## 3C-SiC (001) contacted by LaRh<sub>2</sub>
ML-r2SCAN with HSE06 band edges results
remark: this method failed a lab check
n-type SBH: 0.70 eV

## ZnSe (001) contacted by Sc<sub>5</sub>Si<sub>3</sub>
ML-r2SCAN with HSE06 band edges results
remark: this method failed a lab check
n-type SBH: 0.66 eV

## Si (001) contacted by MoNi<sub>4</sub>, with Pt segregated at the interface
ML-r2SCAN with HSE06 band edges results
remark: this method failed a lab check
n-type SBH: 0.69 eV

## AlGaAs<sub>2</sub> (001) contacted by CoPt
ML-r2SCAN with HSE06 band edges results
remark: this method failed a lab check
n-type SBH: 0.97 eV